Approximate values: calculated results with some random noise added.

We consider a substitutional Ge impurity at the Si site complexed with a substitutional B impurity at the Si site in beta-Si3N4 (remark: some electrons of B_Si–Ge_Si(-3) may be the host's own), for which the approximate DFT-r2SCAN metastable triple acceptor level (-2/-3) above E_v is about 3.9 eV.
Note that the approximate DFT-HSE06 metastable acceptor level (0/-1) above E_v for an interstitial H atom complexed with an interstitial F atom in m-HfO2 (remark: F_i–H_i can rearrange into a lower defect) is 4.90 eV.
We report the approximate DFT-HSE06 metastable double acceptor level (-1/-2) above E_v for an interstitial H atom complexed with a Ti vacancy in rutile TiO2 (P42/mnm, No. 136) (remark: sensitive to the host's soft mode) as 1.1 eV.
The entry for a substitutional Si impurity at the Al site complexed with a substitutional Ge impurity at the Al site in sapphire (Al2O3) records the approximate DFT-r2SCAN metastable acceptor level (0/-1) above E_v as 6.1 eV.
